Surrogate-model predictions

According to ML-HSE06, the F–C complex (F_O–C_i) in θ-Al2O3 (C2/m, no. 12) has a complex binding energy (positive means attraction) for neutral pair from neutral constituents of 2.89 eV.
According to surrogate HSE06, the B–Mn complex (B_Hf–Mn_i) in ferroelectric orthorhombic HfO2 has a complex binding energy (positive means attraction) for Fermi level at the host's own trapped hole's level of 1.85 eV.
At the ML-estimated HSE06 level, the Be–F complex (Be_Ga–F_i) in beta-Ga2O3 (C2/m, no. 12) shows a complex binding energy (positive means attraction) for Be_Ga^0 + F_i^0 ⇌ (Be_Ga-F_i)^0 of 0.99 eV.
According to ML-predicted HSE06, Si on Ga's site next to interstitial O in zinc-blende GaAs (F-43m) has a complex binding energy (positive means attraction) for Si_Ga^+ + O_i^0 ⇌ (Si_Ga-O_i)^+ of 0.32 eV.
According to ML-estimated HSE06, the Ge–H complex (Ge_C–H_i) in 4H-SiC (P63mc, no. 186) has a complex binding energy (positive means attraction) for Ge_C^0 + H_i^- ⇌ (Ge_C-H_i)^- of 0.16 eV.
According to estimated HSE06, the Lu–Sb complex (Lu_Al–Sb_Al) in AlN has a complex binding energy (positive means attraction) for Lu_Al^0 + Sb_Al^0 ⇌ (Lu_Al-Sb_Al)^0 of 0.27 eV.
According to surrogate HSE06, the C–Sr complex (C_O–Sr_La) in hexagonal La2O3 has a complex binding energy (positive means attraction) for C_O^- + Sr_La^- ⇌ (C_O-Sr_La)^2- of -0.19 eV.
At the ML-HSE06 level, the Fe–K complex (Fe_Cd–K_i) in CdTe shows a complex binding energy (positive means attraction) for Fermi energy at the valence band edge of 0.06 eV.